# Learned estimates of DFT results

| compound | theory | remark | Schottky barrier Φ<sub>n</sub> [eV] |
|---|---|---|---|
| P2<sub>1</sub>2<sub>1</sub>2<sub>1</sub> BaSiO<sub>3</sub>(001) with a Pnma IrSi(010) overlayer | ML-r²SCAN+rVV10 with HSE06 band edges | this method failed a lab check | 1.81 |
| R-3 Y<sub>6</sub>WO<sub>12</sub>(11-20) with a Pm-3m LiTl(110) overlayer | ML-r²SCAN+rVV10 with HSE06 band edges | this method failed a lab check | 0.67 |
| P2<sub>1</sub>/c La<sub>2</sub>SiO<sub>5</sub>(100) with a P6<sub>3</sub>/mmc Sr(0001) overlayer | ML-r²SCAN+rVV10 with HSE06 band edges | this method failed a lab check | 1.26 |
| R-3m CdCN<sub>2</sub>(01-12) with a Fm-3m Au(100) overlayer | ML-r²SCAN+rVV10 with HSE06 band edges | this method failed a lab check | 2.52 |
| P4/nmm AgLaOS(001) with an I4/mmm In(110) overlayer | ML-r²SCAN+rVV10 with HSE06 band edges | this method failed a lab check | 1.38 |
| I4/mmm Ba<sub>2</sub>HfS<sub>4</sub>(001) with a Pm-3m TiIr<sub>3</sub>(100) overlayer | ML-r²SCAN+rVV10 with HSE06 band edges | this method failed a lab check | -0.80 |
| P4<sub>2</sub>/mnm GeO<sub>2</sub>(100) with a P6<sub>3</sub>/mmc Zr(0001) overlayer, lattice match 2 | ML-r²SCAN+rVV10 with HSE06 band edges | this method failed a lab check | -0.24 |
| P6<sub>3</sub>mc CdSe(10-10) with a Fm-3m Rh(100) overlayer | ML-r²SCAN+rVV10 with HSE06 band edges | this method failed a lab check | 0.08 |
| Fm-3m BaO(100) with a Pm-3m YMg(100) overlayer, lattice match 2 | ML-r²SCAN+rVV10 with HSE06 band edges | this method failed a lab check | 0.02 |
| P4<sub>2</sub>/mnm FeF<sub>2</sub>(001) with a Fm-3m Pt(111) overlayer | ML-r²SCAN+rVV10 with HSE06 band edges | this method failed a lab check | 2.42 |
| Fm-3m Al(110) on P21/c As2Se3(010), fit 2 | ML-r²SCAN+rVV10 with HSE06 band edges | this method failed a lab check | 1.00 |
| F-43m InP(110) with a Fddd TiGe<sub>2</sub>(010) overlayer | ML-r²SCAN+rVV10 with HSE06 band edges | this method failed a lab check | 0.30 |